Machine-learning estimates, not calculations

bulk 2H-MoS₂ in P6₃/mmc, oxygen hopping between interstitial positions, net charge 0 / ML-estimated DFT-r2SCAN / migration barrier: 1.36 eV
diamond cubic Si in Fd-3m, Pt on Si's site next to interstitial Cr / ML-estimated DFT-HSE06 / binding energy (positive if they attract) (Pt_Si(-1) + Cr_i(+1) → Pt_Si–Cr_i(0)): 1.33 eV
ZnO, tin substituting for zinc adjacent to antisite zinc on the oxygen sublattice (Sn_Zn–Zn_O) / surrogate DFT-HSE06 / binding energy (positive if they attract) (Sn_Zn(+2) + Zn_O(+2) → Sn_Zn–Zn_O(+4)): -1.19 eV
HfZrO4 in Pc, F on O's site next to Mg on Zr's site, an ordered alloy / ML-DFT-HSE06 / binding energy (positive if they attract) (F_O(+1) + Mg_Zr(-2) → F_O–Mg_Zr(-1)): 0.83 eV
fluorite-type CoSi₂ in Fm-3m, migration of the Sc_Si–Vac_Si pair / ML-estimated DFT-r2SCAN / migration barrier: 2.04 eV
monoclinic HfO2 in P21/c, N on O's site next to Sn on Hf's site / ML-estimated DFT-HSE06 (remark: shallow levels aren't counted) / transition level above valence band (+4/+3): 1.08 eV
AlAs, niobium hopping between interstitial positions, triply positive / estimated DFT-r2SCAN / migration barrier: 1.72 eV
AlN, manganese substituting for aluminum adjacent to sulfur substituting for nitrogen (Mn_Al–S_N) / ML-predicted DFT-HSE06 / binding energy (positive if they attract) (Mn_Al(0) + S_N(+1) → Mn_Al–S_N(+1)): 0.52 eV
rutile TiO₂ in P4₂/mnm, sodium substituting for titanium adjacent to scandium substituting for titanium (Na_Ti–Sc_Ti) / ML-estimated DFT-HSE06 / binding energy (positive if they attract) (Na_Ti(-1) + Sc_Ti(-1) → Na_Ti–Sc_Ti(-2)): 0.06 eV
Sc2O3 in Ia-3, Zr migration by the interstitial mechanism, bixbyite, charge +4 / ML-DFT-r2SCAN / migration barrier: 2.29 eV
Ge, substitutional silicon adjacent to interstitial nickel (Si_Ge–Niᵢ) / surrogate DFT-HSE06 / binding energy (positive if they attract) (Si_Ge(0) + Ni_i(0) → Si_Ge–Ni_i(0)): 0.1 eV
beta-Si3N4 in P63/m, Lu on Si's site next to Ti on Si's site / surrogate DFT-HSE06 / binding energy (positive if they attract) (Lu_Si(-1) + Ti_Si(0) → Lu_Si–Ti_Si(-1)): 0.12 eV